Estimated by a model fitted to DFT

{"compound": "β-trisilicon tetranitride", "system": "(Sc_Si–As_N) defect complex", "method": "estimated HSE", "remark": "shallow levels aren't counted", "transition level above valence band (+3/+1) [eV]": 0.75}
{"compound": "AlAs (aluminium arsenide)", "system": "(Sn_Al–O_As) defect complex", "method": "estimated HSE", "binding energy (positive if they attract) (O_As(-1) + Sn_Al(+1) → O_As–Sn_Al(0)) [eV]": 1.33}
{"compound": "molybdenite (moly disulfide)", "space_group": "P63/mmc", "system": "(F_i–N_S) defect complex", "method": "ML-HSE", "remark": "shallow levels aren't counted", "transition level above valence band (-1/-2) [eV]": 0.71}
{"compound": "alpha-Al2O3", "space_group": "R-3c", "system": "Br on O's site next to Sb on Al's site", "method": "estimated HSE", "binding energy (positive if they attract) (Br_O(+1) + Sb_Al(0) → Br_O–Sb_Al(+1)) [eV]": 0.5}
{"compound": "4H-carborundum", "system": "(Mg_Si–In_C) defect complex", "method": "ML-HSE", "remark": "shallow levels aren't counted", "transition level above valence band (0/-1) [eV]": 1.56}
{"compound": "monoclinic HfO2", "space_group": "P21/c", "system": "Ag on Hf's site next to a vacancy of Hf", "method": "ML-HSE", "binding energy (positive if they attract) (Ag_Hf(-3) + v_Hf(-4) → Ag_Hf–v_Hf(-7)) [eV]": -1.51}
{"compound": "monoclinic ZrO2", "space_group": "P21/c", "system": "Te on O's site next to Ti on Zr's site", "method": "ML-predicted HSE", "remark": "shallow levels aren't counted", "transition level above valence band (-1/-2) [eV]": 5.06}
{"compound": "rutile titanium(IV) oxide", "space_group": "P42/mnm", "system": "(Be_i–Ba_Ti) defect complex", "method": "surrogate HSE", "remark": "shallow levels aren't counted", "transition level above valence band (+3/+2) [eV]": 0.25}